Predictions of a model fitted to DFT for real and hypothetical materials (not simulated directly)

We ran ML-r2SCAN+rVV10 on a P213 RuSi (110)/Pnma CaMnO3 (010) junction (remark: this method failed a lab check) and found that its work of separation is 3.40 J/m².